At the ML-r2SCAN+U level, Ti(ReSe3)2 (space group #14) (300 K) shows a median lifetime of heat-carrying phonons of 36 ps.